{"formula": "trigonal Zr5YN2", "sg": "P3m1, No. 156", "xc": "ML-r²SCAN", "density of states at the Fermi energy [per eV per atom]": 0.63}
{"formula": "Co3TaO6", "sg": "R3", "xc": "ML-r2SCAN+U", "maximum phonon gap [cm-1]": 43}
{"formula": "hexagonal rubidium disulfide", "sg": "P-62m, No. 189", "case": "As incorporated on the S sublattice", "xc": "ML-DD-RSH-CAM", "remark": "further charges may be stable", "charge-state transition level (+/0) under the CBM [eV]": 2.54}
{"formula": "tetragonal CaNi4O8", "sg": "P4_12_12, No. 92", "xc": "ML-r2SCAN+U", "lowest energy among non-FM spin configurations, referenced to FM [meV per magnetic atom]": -2}
{"formula": "orthorhombic LaAlTe3", "sg": "Ama2, No. 40", "xc": "ML-r2SCAN+rVV10 and r2SCAN", "total IR intensity [km/mol]": 1460}
{"formula": "orthorhombic strontium uranate", "sg": "Cmmm, No. 65", "xc": "ML-r2SCAN shifted to the HSE06 gap", "optical anisotropy Δn in the long-wavelength limit": 0.241}
{"formula": "SeFeAs", "sg": "P4/nmm", "xc": "ML-r²SCAN", "ρ0λ product [×10⁻¹⁶ Ω m²]": 45.7}
{"formula": "Zn3CdTe4", "sg": "I-42m", "xc": "ML-r2SCAN and r2SCAN+rVV10", "n": 2.78}
{"formula": "I4mm Pb2ZrTiO6(110) [perovskite (100)] on I-42d CuGaSe2(110), fit 2", "xc": "ML-r2SCAN+rVV10", "interface dipole (ID) [eV]": -1.36}
{"formula": "tetragonal Fe4CoB2P", "sg": "I4/mcm, No. 140", "xc": "ML-r²SCAN", "largest principal plasma frequency [eV]": 3.80}
{"formula": "YB12(100)/Cu2ZnSnS4(100) junction", "xc": "ML-r2SCAN+rVV10", "minimum interfacial distance [Å]": 1.88}
{"formula": "Ra3La2MoO9", "sg": "P-3m1", "xc": "ML-r²SCAN", "electron effective mass along [001] [m₀]": 2.40}
{"formula": "monoclinic Sr3Al2Sn4", "sg": "C2/m, No. 12", "xc": "ML-r²SCAN", "minimum plasma frequency [eV]": 0.88}
{"formula": "orthorhombic BeSiSb2", "sg": "Pmma, No. 51", "xc": "ML-r2SCAN+rVV10", "energy of cohesion [eV per atom]": 3.47}
{"formula": "La7InGa6Au", "sg": "P4mm", "xc": "ML-r²SCAN", "interband ε2 averaged over 800–2500 nm": 44.6}
{"formula": "Zn8ScGa15O32", "sg": "R-3m", "xc": "ML-r2SCAN shifted to the HSE06 gap", "long-wavelength refractive index": 1.88}